# Neural-network predictions for materials that may not exist (not calculations)

Calculations on the (101) surface of BaAg2SiSe4 [I-42m] (from the bulk band edges) with ML-r²SCAN+rVV10 yield a VBM depth below vacuum of 3.19 eV.

Calculations on Cs3GaAs2 (10-1) [P21/c] (from the bulk band edges) with ML-HSE06 hybrid DFT yield a VBM depth below vacuum of 2.30 eV.